| Crystal | Symmetry | System | Theory | Remark | Result |
|---|---|---|---|---|---|
| BaSi7N10 | Pc | Cr on Si's site, in the growth that favours it most | ML-r2SCAN with HSE06 band edges | further charges may be stable | defect formation enthalpy with the Fermi energy at midgap 1.66 eV |
| LaSmAl2O6 | No. 31 | Y incorporated on the La sublattice (Y_La) | an ML model of the study of a defect (r2SCAN+rVV10, against HSE06's band edges) | further charges may be stable | ΔEf of the defect at midgap under optimal growth conditions for its formation 0.18 eV |
| Cd2GeS4 | No. 62 | S-site vacancy (V_S), at the defect's most favorable μ limit | ML-r2SCAN with HSE06 band edges | further charges may be stable | defect formation enthalpy with the Fermi energy at midgap 1.21 eV |
| CaMoO4 | No. 13 | Ca-site vacancy (V_Ca), at the defect's most favorable μ limit | ML-r2SCAN with HSE06 band edges | further charges may be stable | defect formation enthalpy with the Fermi energy at midgap 2.61 eV |
| AlSb | No. 186 | Y incorporated on the Al sublattice (Y_Al) | an ML model of the study of a defect (r2SCAN+rVV10, against HSE06's band edges) | further charges may be stable | ΔEf of the defect at midgap under optimal growth conditions for its formation 1.91 eV |
| Cu2Al2SSe3 | No. 5 | Cu-site vacancy (V_Cu), at the defect's most favorable μ limit | ML-r2SCAN with HSE06 band edges | further charges may be stable | defect formation enthalpy with the Fermi energy at midgap -0.42 eV |
| Pb2CdO2IBr | No. 8 | Te incorporated on the I sublattice (Te_I) | an ML model of the study of a defect (r2SCAN+rVV10, against HSE06's band edges) | further charges may be stable | ΔEf of the defect at midgap under optimal growth conditions for its formation 0.51 eV |
| Ag3Cu3P2S8 | No. 1 | Sr incorporated on the Ag sublattice (Sr_Ag) | an ML model of the study of a defect (r2SCAN, against HSE06's band edges) | further charges may be stable | ΔEf of the defect at midgap under optimal growth conditions for its formation 1.83 eV |
| GaVSi22O48 | C2 | O vacancy, in the growth that favours it most | ML-r2SCAN with HSE06 band edges | further charges may be stable | defect formation enthalpy with the Fermi energy at midgap 1.57 eV |
| AgAuGa2S4 | No. 82 | N incorporated on the S sublattice (N_S), at the defect's most favorable μ limit | ML-r2SCAN with HSE06 band edges | further charges may be stable | defect formation enthalpy with the Fermi energy at midgap 2.85 eV |
| BiGaTe2 | No. 160 | Rh incorporated on the Ga sublattice (Rh_Ga) | an ML model of the study of a defect (r2SCAN, against HSE06's band edges) | further charges may be stable | ΔEf of the defect at midgap under optimal growth conditions for its formation 1.20 eV |
| AcP5 | No. 11 | La incorporated on the Ac sublattice (La_Ac) | an ML model of the study of a defect (r2SCAN+rVV10, against HSE06's band edges) | further charges may be stable | ΔEf of the defect at midgap under optimal growth conditions for its formation 0.18 eV |
| MgF2 | Pnma | Mg vacancy, in the growth that favours it most | ML-r2SCAN with HSE06 band edges | further charges may be stable | defect formation enthalpy with the Fermi energy at midgap -0.84 eV |
| Cd2Ge2AsP3 | C2 | interstitial Li | an ML model of the study of a defect (r2SCAN, against HSE06's band edges) | further charges may be stable | ΔEf of the defect at midgap under optimal growth conditions for its formation 0.68 eV |
| ScAl3C3 | No. 194 | Co incorporated on the Al sublattice (Co_Al), at the defect's most favorable μ limit | ML-r2SCAN with HSE06 band edges | further charges may be stable | defect formation enthalpy with the Fermi energy at midgap 2.36 eV |
| La2CuInS5 | No. 62 | interstitial Ga atom (Ga_i) | an ML model of the study of a defect (r2SCAN+rVV10, against HSE06's band edges) | further charges may be stable | ΔEf of the defect at midgap under optimal growth conditions for its formation 1.95 eV |
| Ca3SeS2 | No. 164 | interstitial Ca (Ca_i), at the defect's most favorable μ limit | ML-r2SCAN with HSE06 band edges | further charges may be stable | defect formation enthalpy with the Fermi energy at midgap 2.11 eV |
| Zr5Co8O22 | No. 176 | Co-site vacancy (V_Co), at the defect's most favorable μ limit | ML-r2SCAN with HSE06 band edges | further charges may be stable | defect formation enthalpy with the Fermi energy at midgap 3.49 eV |
| Mg2Cd2TeSe3 | C2 | Li on Cd's site, in the growth that favours it most | ML-r2SCAN+rVV10 with HSE06 band edges | further charges may be stable | defect formation enthalpy with the Fermi energy at midgap 0.48 eV |
| Pr6W6N2O31 | No. 164 | interstitial Al atom (Al_i) | an ML model of the study of a defect (r2SCAN, against HSE06's band edges, with one trapped carrier's self-interaction removed) | further charges may be stable | ΔEf of the defect at midgap under optimal growth conditions for its formation 2.34 eV |
| GeSn2C3 | No. 36 | interstitial H atom (H_i) | an ML model of the study of a defect (r2SCAN+rVV10, against HSE06's band edges) | further charges may be stable | ΔEf of the defect at midgap under optimal growth conditions for its formation 1.39 eV |
| InSb | P63mc | interstitial P | an ML model of the study of a defect (r2SCAN+rVV10, against HSE06's band edges) | further charges may be stable | ΔEf of the defect at midgap under optimal growth conditions for its formation 2.47 eV |
| InSbS3 | No. 62 | Mn incorporated on the Sb sublattice (Mn_Sb), at the defect's most favorable μ limit | ML-r2SCAN+rVV10 with HSE06 band edges | further charges may be stable | defect formation enthalpy with the Fermi energy at midgap 0.67 eV |
| CuGe12Si16P3 | No. 1 | interstitial Mg atom (Mg_i) | an ML model of the study of a defect (r2SCAN, against HSE06's band edges) | further charges may be stable | ΔEf of the defect at midgap under optimal growth conditions for its formation 1.72 eV |
| Mg2SnGeAs4 | No. 82 | Sn-on-Ge antisite (Sn_Ge) | an ML model of the study of a defect (r2SCAN, against HSE06's band edges) | further charges may be stable | ΔEf of the defect at midgap under optimal growth conditions for its formation -0.03 eV |
| NaSnP | No. 160 | interstitial Sn (Sn_i), at the defect's most favorable μ limit | ML-r2SCAN with HSE06 band edges | further charges may be stable | defect formation enthalpy with the Fermi energy at midgap 2.63 eV |
| YBiAsI3 | No. 143 | interstitial H atom (H_i) | an ML model of the study of a defect (r2SCAN+rVV10, against HSE06's band edges) | further charges may be stable | ΔEf of the defect at midgap under optimal growth conditions for its formation 1.13 eV |
| Mg2B4Si5O18 | No. 66 | N incorporated on the O sublattice (N_O), at the defect's most favorable μ limit | ML-r2SCAN with HSE06 band edges | further charges may be stable | defect formation enthalpy with the Fermi energy at midgap 2.03 eV |
| CdV2O6 | No. 12 | interstitial H atom (H_i), at the defect's most favorable μ limit | ML-r2SCAN with HSE06 band edges | further charges may be stable | defect formation enthalpy with the Fermi energy at midgap -0.25 eV |
| BaTe3O8 | C2/c | Br on O's site, in the growth that favours it most | ML-r2SCAN with HSE06 band edges | further charges may be stable | defect formation enthalpy with the Fermi energy at midgap 1.90 eV |
| CuGa3As2Se2 | No. 115 | Se-site vacancy (V_Se), at the defect's most favorable μ limit | ML-r2SCAN with HSE06 band edges | further charges may be stable | defect formation enthalpy with the Fermi energy at midgap 2.19 eV |
| Ba2AgSb | No. 225 | Pt incorporated on the Sb sublattice (Pt_Sb), at the defect's most favorable μ limit | ML-r2SCAN+rVV10 with HSE06 band edges | further charges may be stable | defect formation enthalpy with the Fermi energy at midgap 1.32 eV |